Within ML-r2SCAN meta-GGA, Pd8Pt in I4/mmm is found to have a least unscreened plasma energy over polarisations of 6.49 eV.
Cu2GeTe2S in Imm2 was studied in ML-r2SCAN meta-GGA, where its least unscreened plasma energy over polarisations equals 1.44 eV.
Within ML-r2SCAN meta-GGA, Ir5MnTi6 in Cmmm is found to have a least unscreened plasma energy over polarisations of 3.75 eV.
Fe2Ge in Pbcm was studied in ML-r²SCAN+rVV10, where its least unscreened plasma energy over polarisations equals 3.98 eV.
Within ML-r2SCAN meta-GGA, Al8Y3La in P3m1 is found to have a least unscreened plasma energy over polarisations of 3.24 eV.
Within ML-r2SCAN meta-GGA, Bi2SnPd6 in I4mm is found to have a least unscreened plasma energy over polarisations of 2.82 eV.
Ga5Cr2Mn3Ta5 in R3m was studied in ML-r2SCAN meta-GGA, where its least unscreened plasma energy over polarisations equals 1.43 eV.
Zn3Co2Ag6RhAu16 in P-3m1 was studied in ML-r2SCAN meta-GGA, where its least unscreened plasma energy over polarisations equals 4.41 eV.
Sn2In2Ba in I4/mmm was studied in ML-r2SCAN meta-GGA, where its least unscreened plasma energy over polarisations equals 2.06 eV.
Ca2VPt3 in P-1 was studied in ML-r2SCAN meta-GGA, where its least unscreened plasma energy over polarisations equals 2.18 eV.
Within ML-r2SCAN meta-GGA, Sb5Zr3 in Cmmm is found to have a least unscreened plasma energy over polarisations of 2.01 eV.
Within ML-r²SCAN+rVV10, V2TiTe6 in C2/m is found to have a least unscreened plasma energy over polarisations of 1.31 eV.
Sn4CaIr2 in R-3m was studied in ML-r2SCAN meta-GGA, where its least unscreened plasma energy over polarisations equals 2.53 eV.
Within ML-r2SCAN meta-GGA, PdCo2S4 in Fd-3m is found to have a least unscreened plasma energy over polarisations of 2.77 eV.
Within ML-r2SCAN meta-GGA, PdZnAl in I4mm is found to have a least unscreened plasma energy over polarisations of 6.31 eV.
SrPr5Sn4Hg3Ir in C2 was studied in ML-r2SCAN meta-GGA, where its least unscreened plasma energy over polarisations equals 1.37 eV.